Machine-learning estimates, not calculations

Fe3Al(100) [Fm-3m]/KCl(100) [Fm-3m]; ML-predicted r2SCAN+rVV10 (remark: this method failed a lab check: work of separation); work of separation 0.5 J/m²
Fm-3m Al(100) on Pm-3m NiAl(111); ML-predicted r2SCAN+rVV10; work of separation 3.46 J/m²
Nb5Te4(100) [I4/m]/Pt(100) [Fm-3m]; ML-predicted r2SCAN+rVV10; work of separation 2.43 J/m²
Nb3Te(110) [Pm-3n]/CoPt(100) [P4/mmm]; ML-predicted r2SCAN+rVV10; work of separation 4.83 J/m²
ZrSe3(001) [P21/m]/CaF2(110) [Fm-3m]; ML-predicted r2SCAN+rVV10; work of separation 0.32 J/m²
Zr3AlN(021) [Cmcm]/InAs(100) [F-43m]; ML-predicted r2SCAN+rVV10 (remark: this method failed a lab check: work of separation); work of separation 2.54 J/m²
Cu2ZnGeS4(110) [I-42m]/ZnS(110) [F-43m]; ML-predicted r2SCAN+rVV10; work of separation 0.72 J/m²
Ba4Sb2O(001) [I4/mmm]/BiVO4(010) [C2/c]; ML-predicted r2SCAN+rVV10; work of separation 1.03 J/m²
Fm-3m K2SiF6(110) on F-43m AlP(100); ML-predicted r2SCAN+rVV10; work of separation 0.51 J/m²
Pt2Si(112) [I4/mmm]/BaTiO3(100) [P4mm]; ML-predicted r2SCAN+rVV10 (remark: this method failed a lab check: work of separation); work of separation 1.31 J/m²
Mo5Si3(110) [I4/mcm]/K2S3(110) [Cmc21]; ML-predicted r2SCAN+rVV10 (remark: this method failed a lab check: work of separation); work of separation 1.59 J/m²
NbC(100) [Fm-3m]/MgTe(10-10) [P63mc]; ML-predicted r2SCAN+rVV10 (remark: this method failed a lab check: work of separation); work of separation 0.67 J/m²
TiN(100) [Fm-3m]/InSe(0001) [P-6m2]; ML-predicted r2SCAN+rVV10 (remark: this method failed a lab check: work of separation); work of separation 0.5 J/m²
Ag(111) [Fm-3m]/YMg(100) [Pm-3m]; ML-predicted r2SCAN+rVV10; work of separation 2.2 J/m²
TiN(100) [Fm-3m]/Ba3SnO(100) [Pm-3m]; ML-predicted r2SCAN+rVV10; work of separation 0.97 J/m²
Ta(100) [Im-3m]/LaBO3(101) [Pnma]; ML-predicted r2SCAN+rVV10 (remark: this method failed a lab check: work of separation); work of separation 1.42 J/m²
CuAu(101) on a Ta-terminated ε-TaN-type TaN(0001) substrate; ML-predicted r2SCAN+rVV10 (remark: this method has passed no lab check, and failed one on pairs that react); work of separation 4.52 J/m²
BaPd(010) [Cmcm]/NbC(100) [Fm-3m]; ML-predicted r2SCAN+rVV10; work of separation 1.03 J/m²
P4/nmm HfSiS(001) on I4/mcm Mo5Si3(100); ML-predicted r2SCAN+rVV10; work of separation 1.95 J/m²
Pmmn Ag3Sn(100) on P21/m TaSe3(10-1); ML-predicted r2SCAN+rVV10; work of separation 0.5 J/m²
NaScO2(10-14) [R-3m]/Te2SO7(010) [Pmn21]; ML-predicted r2SCAN+rVV10; work of separation 0.26 J/m²
BaHfN2(001) [P4/nmm]/BaTiO3(100) [P4mm]; ML-predicted r2SCAN+rVV10; work of separation 3 J/m²
P4mm BaTiO3(110) on Fm-3m HfO2(110); ML-predicted r2SCAN+rVV10; work of separation 1.25 J/m²
Ca(111) on a BiOCl(001) substrate; ML-predicted r2SCAN+rVV10 (remark: this method failed a lab check: a work of adhesion's change between two substrates); work of separation 0.82 J/m²
W(110) on a VB(111) substrate; ML-predicted r2SCAN+rVV10 (remark: this method has passed no lab check, and failed one on pairs that react); work of separation 5.46 J/m²
Co(110) [Fm-3m]/Nb5Si3(100) [I4/mcm]; ML-predicted r2SCAN+rVV10; work of separation 4.63 J/m²
RuAl(110) on a ScPO4(100) substrate; ML-predicted r2SCAN+rVV10 (remark: this method failed a lab check: a work of adhesion's change between two substrates); work of separation 0.68 J/m²
F-43m AgI(110) on R-3m CuRhO2(10-14); ML-predicted r2SCAN+rVV10; work of separation 0.83 J/m²
Ni2Si(100) [Pnma]/BaAg5(10-10) [P6/mmm]; ML-predicted r2SCAN+rVV10; work of separation 2.37 J/m²
MoO2(100) [P42/mnm]/YB4(110) [P4/mbm]; ML-predicted r2SCAN+rVV10; work of separation 2.5 J/m²
SrPd2(110) [Fd-3m]/SrTl(100) [Pm-3m]; ML-predicted r2SCAN+rVV10; work of separation 2.26 J/m²
Ni(111) [Fm-3m]/AgInS2(110) [I-42d]; ML-predicted r2SCAN+rVV10 (remark: this method failed a lab check: work of separation); work of separation 1.87 J/m²